# Surrogate-model predictions for materials that may not exist (not simulated directly)

P63/mmc Zr(10-10) on I-42d AgInS2(110) by ML-r2SCAN+rVV10 with HSE06 band edges (remark: this method failed a lab check) → electron Schottky barrier -0.07 eV